These calculated values have been blurred a little, so none is exact.

Entry for the Y0.5Bi0.5Al0.5Lu0.5O3/Sr0.5Ca0.5SnO3 interface, pseudomorphic on SrTiO3(001) (remark: this method failed a lab check: barrier for electrons): approximate dielectric-dependent hybrid + spin-orbit coupling E_c(Sr0.5Ca0.5SnO3) - E_c(Y0.5Bi0.5Al0.5Lu0.5O3) = -0.96 eV.
The entry for an aluminum-for-lanthanum substitution adjacent to a fluorine-for-oxygen substitution in hexagonal lanthanum sesquioxide (P-3m1) records the approximate HSE06 binding energy of the complex (energy cost of separating the pair) for (Al_{La}–F_{O})⁺ from Al_{La}⁰ + F_{O}⁺ as 0.08 eV.
We consider Pb substituting for Ge or Si at the Si0.5Ge0.5/Si(001) heterointerface (1.69 × 10¹⁴ atoms per square centimeter) (remark: the alloy is an ordered stand-in), for which the approximate r2SCAN dopant energy at the interface relative to that in bulk Si0.5Ge0.5 is 0.01 eV.
Evaluating the ideal work of separation for magnesium silicide (110) grown on copper indium diselenide (101) with approximate r²SCAN+rVV10 gives 1.0 J m⁻².
Result for germanium monosulfide monolayer/zirconium silicon telluride, approximate r²SCAN+rVV10 level, unrelaxed work of adhesion: 0.04 J m⁻².
Q: What is the approximate HSE06 + spin-orbit coupling segregation energy with respect to a bulk site for As for Si in plane 1 (site 1, with 3 Ti, 2 Ge and 1 Si as neighbours) at a contact of amorphous Ti0.62(Si,Ge)0.38 on Si0.5Ge0.5, sample 3? A: -1.4 eV.
The table lists the approximate HSE06 binding energy of the complex (energy cost of separating the pair) for neutral defects for F on O's site next to Na on Zn's site in wurtzite ZnO (P63mc) (remark: a level of Na_Zn may be missing) as about 3.37 eV.
This section concerns the Cu Σ5(100) twist GB with interstitial C (site 1) and substitutional S (compressed site), whose ΔE_seg per defect in approximate r²SCAN (Ansatz, relaxing) is about -0.57 eV.
Entry for a magnesium chloride/Mo0.5W0.5S2 heterobilayer: approximate r²SCAN+rVV10 with HSE06 band edges E_c(MgCl2) - E_c(Mo0.5W0.5S2) = about 2.2 eV.
For the binding energy of the complex (energy cost of separating the pair) for neutral defects of a silicon-for-boron substitution adjacent to a boron vacancy in hexagonal boron nitride (remark: v_B can rearrange into a lower defect), approximate HSE06 yields about 3.81 eV.
Modelling interstitial H next to interstitial H in alpha-quartz SiO2 (P3221) (remark: the host may rearrange around H_i–H_i(-2)) with approximate r2SCAN, one finds that the binding energy of the complex (energy cost of separating the pair) for (H_{i}–H_{i})²⁻ from H_{i}⁻ + H_{i}⁻ is about -0.50 eV.
This section concerns Cm B4C(010) on F-43m ScPdSb(110), whose E_v(B4C) - E_v(ScPdSb) in approximate r²SCAN+rVV10 with HSE06 band edges is -1.6 eV.
